Approximate values from a learned model for possibly hypothetical materials (not simulated directly)

crystal; space group; functional; surface energy γ [J/m²]
AsLiPd₆ (001); P4/mmm; ML-r²SCAN; 1.30
C₂Cr₂V (110); Cmcm; ML-r²SCAN; 2.60